Here, AlCuSm (space group P-62m) has an ML-estimated Debye characteristic temperature of 300 K.
Here, WO2.8F0.2 has an ML-estimated band gap of 3.6 eV.
Here, Te2ZnAs2 has an ML-estimated volume per atom of 26.5 Å³.
Here, Eu2GaIN2 has an ML-estimated volume modulus of 65 gigapascals.